Estimates from a network trained on simulations for real and hypothetical materials (not calculations).

Q: What does ML-DFT-HSE06 give for Ag2Ta2Se5 in No. 1?
A: The predicted E_gap is 0.04 eV.